KAgBi$_2$O$_4$ (C2/m, monoclinic) was studied in ML-r²SCAN+rVV10, where its valence-band hole effective mass equals 1.96 m_e.
Within ML-DFT-r2SCAN, Y3Co on amorphous ZrO2 with 2 O/nm² between them (remark: a learned potential made the glass; this method failed a lab check) is found to have an effective work function (EWF) of 3.51 eV.
Ba$_4$Hf$_3$O$_{10}$ (Pban, orthorhombic) was studied in ML-DFT-r2SCAN, where its K$_0$ equals 137 GPa.
La$_2$SiSe$_4$(CN$_2$) (P-1, triclinic) was studied in ML-DFT-HSE06, where its ε$_∞$ equals 5.26.